ML-r2SCAN+rVV10 gives glassy Hf₀.₅₉La₀.₂₅Al₀.₁₆Ox (remark: a learned potential made the glass) a density of 7.8 g/cm³. ML-r2SCAN meta-GGA gives a dilute Cu impurity in ruthenium (Ru) (P6₃/mmc) a solution energy referenced to the solute's elemental chemical potential of 0.9 eV. ML-r2SCAN meta-GGA predicts that Sc5Hf2N9 (P4/mmm) has a rigidity modulus of 98 GPa. ML-r2SCAN+rVV10 gives glassy Zr₀.₉₁Pb₀.₀₉Ox (remark: a learned potential made the glass) an E-modulus of 126 GPa. ML-r2SCAN+rVV10 predicts that calcium yttrium silver selenide (Ca₂YAgSe₄) (P2/m) has an estimated energy band gap of 1.3 eV. ML-r2SCAN meta-GGA predicts that HfPt₃ on top of AlGaN₂ (0001̄) has an energy per unit interface area of 2.0 J m⁻². ML-r2SCAN+rVV10 gives cubic TaC (100) covered by WC-type ZrTe (101̄0), coincidence cell 2 (remark: this method failed a lab check) a work of separation per unit area of 0.7 J m⁻². ML-r2SCAN+rVV10 predicts that SiAs₄S₈ (P4₂/m) has a CBM effective mass of 0.8 m0. an ML model of the study of adsorption in HSE06 (starting from r2SCAN's structures) gives the (010) surface plane of BaIn₂SiAs₄ (Pc) a HSE06 adsorption energy of H of 0.3 eV. ML-r2SCAN+rVV10 with HSE06 band edges gives rhombohedral BaTiO₃ (112̄0) deposited on antifluorite K₂Te (110) a valence band offset (BaTiO₃ relative to K₂Te) of -1.9 eV. ML-r2SCAN+rVV10 gives Cs3RbNa2Bi2 (P3m1) an E_f of -0.5 eV atom⁻¹. ML-r2SCAN meta-GGA predicts that the (031̄) surface plane of C₁₄H₂₆N₄O₈S (P1) (from the bulk band edges) has a VBM depth below vacuum of 5.9 eV. ML-r2SCAN meta-GGA gives the (0001) surface of NaIr2O2N (P-6m2) an electron work function of 2.1 eV. ML-HSE06 hybrid DFT predicts that amorphous Si38Sr29Y29Ti4 oxynitride with 31% N (remark: a learned potential made the glass) has an estimated energy gap including band tails of 3.7 eV. ML-r2SCAN+rVV10 predicts that Sb4Te2Se5S5 (C2/c) (remark: without LO-TO splitting) has a maximum zone-center phonon frequency (no LO-TO splitting) of 348 cm-1. ML-r2SCAN+rVV10 predicts that YBeZnAuSe4 (P-1) (temperature: 300) has a mean κ_lat at 300 K with no phonon–isotope scattering (r2SCAN phonon BTE) of 1.0 W/m·K.